Properties predicted by machine learning for known or invented materials:

Calculations on Li4Ge9O20 in I41/a with ML-r2SCAN+U yield an effective mass (holes) of 13.8 m0.
Calculations on K3Sc(BO3)2 in P-3m1 with an ML model of a calculation of effective masses (r2SCAN on HSE06's structure, without spin-orbit coupling) yield a mean hole effective mass mh* of 1.86 m0.
With ML-r2SCAN+rVV10, we obtain for ZnInF5·7H2O in P-1 an effective mass (holes) of 12.6 m0.
With ML-r2SCAN+rVV10, we obtain for Tl5CsI6 in Amm2 an effective mass (holes) of 0.62 m0.
With ML-r2SCAN+U, we obtain for V3Zn4CrCuAs3O16 in P-1 an effective mass (holes) of 15.9 m0.
With ML-r2SCAN+U, we obtain for KLu2CrO5 in Immm an effective mass (holes) of 7.7 m0.
Calculations on LiGaSnTe4 in I-4 with ML-r2SCAN+rVV10 yield an effective mass (holes) of 0.60 m0.
Calculations on C8H14CuN4O6 in P21 with ML-r2SCAN+rVV10 yield an effective mass (holes) of 17.4 m0.
With ML-r²SCAN, we obtain for CaTi(AsO4)2 in P-3 an effective mass (holes) of 3.5 m0.
With ML-r2SCAN, averaged at 300 K, over all directions, we obtain for Ag5BiS4 in Pmmn a mean hole effective mass mh* of 0.56 m0.
Calculations on La2Te3 in C2/m with ML-r2SCAN+rVV10 yield an effective mass (holes) of 0.78 m0.
With ML-r²SCAN, we obtain for ScNbSiGeO7 in Cmc21 an effective mass (holes) of 2.90 m0.
Calculations on CeH2Cl6 in Cm with ML-r2SCAN+rVV10 yield an effective mass (holes) of 4.9 m0.
With ML-r2SCAN+rVV10, we obtain for Ga2OI3 in C2/m an effective mass (holes) of 1.59 m0.
With ML-r2SCAN+U, we obtain for Be2VO4 in P4122 an effective mass (holes) of 9.7 m0.
With ML-r2SCAN+U, we obtain for LaBiCr2O6 in R3 an effective mass (holes) of 4.2 m0.
With ML-r²SCAN, we obtain for Li2SrPa2O7 in C2/m an effective mass (holes) of 2.07 m0.
Calculations on KSrI2F in P21/m with ML-r2SCAN+rVV10 yield an effective mass (holes) of 2.25 m0.
With ML-r2SCAN+rVV10, we obtain for N18H36B20Cu2 in P-1 an effective mass (holes) of 13.0 m0.
Calculations on C10H4Cl4N2O2 in C2/c with ML-r2SCAN+rVV10 yield an effective mass (holes) of 5.3 m0.
Calculations on CsRbSrH4 in I4mm with ML-r²SCAN yield an effective mass (holes) of 1.59 m0.
Calculations on Rb2CdCl3F in Immm with ML-r2SCAN+rVV10 yield an effective mass (holes) of 1.89 m0.
With ML-r2SCAN+rVV10, we obtain for Cs3RbMg2Cl8 in P-3m1 an effective mass (holes) of 7.1 m0.
Calculations on Rb2MgHfS4 in P2/c with ML-r2SCAN+rVV10 yield an effective mass (holes) of 1.00 m0.
With ML-r²SCAN, we obtain for tetragonal erbium digermanate an effective mass (holes) of 11.4 m0.
Calculations on niobium oxide trifluoride (NbOF3) in R-3 with ML-r2SCAN+rVV10 yield an effective mass (holes) of 9.3 m0.
Calculations on MnCrV4O12 in C2 with ML-r2SCAN+U yield an effective mass (holes) of 9.1 m0.
With ML-r²SCAN, we obtain for SrInTaO5 in C2/c an effective mass (holes) of 3.12 m0.
Calculations on BaCrSe2F in P21/m with ML-r²SCAN yield an effective mass (holes) of 0.80 m0.
With ML-r2SCAN, averaged at 300 K, over all directions, we obtain for Na3VSe4 in I-42m a mean hole effective mass mh* of 1.92 m0.
With ML-r2SCAN+U, we obtain for Ag3FeP6Te2O24 in P1 an effective mass (holes) of 12.1 m0.
Calculations on Cs3Ba2US6 in C2/m with ML-r2SCAN+rVV10 yield an effective mass (holes) of 19.9 m0.